ML estimates for known or invented materials.

With ML-DFT (r2SCAN), we obtain for the GeN2Sr (10-4) surface (No. 14) a ΔE_NH3* (r2SCAN) of -1.1 eV.